To the reader: each result here is what a machine-learned model estimates the named functional would give, not a calculation or measurement. Some random noise has been added.

Using ML-HSE06, we find that the defect-pair binding energy (all species neutral, positive for attraction) for Li on the Si sublattice paired with the Zr-on-Ge substitution at nearest-neighbour distance in SiGe, ordered as zinc blende (the real alloy is random) is 2.5 eV.
The entry for the first-neighbour pair formed by the Cu interstitial and substitutional Se on the Ge site in germanium records the ML-HSE06 defect-pair binding energy (all species neutral, positive for attraction) as 0.3 eV.
For reference, the ML-HSE06 pair binding energy for SiGe (F-43m) with the F_i defect sitting right next to one Sn atom in place of a host Si atom (remark: all defects neutral) is about 0.9 eV.
For one Cr atom in an interstitial position attached to the dopant-decorated vacancy B3V in silicon (remark: all defects neutral), ML-HSE06 gives the interstitial-to-cluster binding energy as about 3.25 eV.
For the trap binding energy (last interstitial only, all species neutral, positive if trapped) of germanium containing one Al atom in an interstitial position attached to the vacancy-centred Si3V cluster, ML-HSE06 yields about 5.7 eV.
